Estimated by a model fitted to DFT

- monoclinic TaSe3(10-1) on CsCl-type HoHg(111): ML-predicted r2SCAN+rVV10 W_sep 2.38 J/m²
- tetragonal Cr5B3(101) on rhombohedral RbHoSe2(10-14): ML-predicted r2SCAN+rVV10 (remark: this method failed a lab check: work of separation) W_sep 1.54 J/m²
- Fm-3m Ir(110) on Im-3m Ta(100): ML-predicted r2SCAN+rVV10 W_sep 6.5 J/m²
- tetragonal Ti5Te4(110) on L12 Ni3Si(100): ML-predicted r2SCAN+rVV10 W_sep 2.51 J/m²
- hexagonal Zr(0001) on α2-Ti3Al(10-10): ML-predicted r2SCAN+rVV10 W_sep 3.93 J/m²
- fcc Rh(111) on orthorhombic BaI2(100): ML-predicted r2SCAN+rVV10 (remark: this method failed a lab check: work of separation) W_sep 0.9 J/m²
- cubic Pd13Te3(100) on tetragonal PbClF(001): ML-predicted r2SCAN+rVV10 (remark: this method failed a lab check: work of separation) W_sep 0.8 J/m²
- tetragonal Zr2Si(101) on orthorhombic YBO3(100): ML-predicted r2SCAN+rVV10 (remark: this method failed a lab check: work of separation) W_sep 1.76 J/m²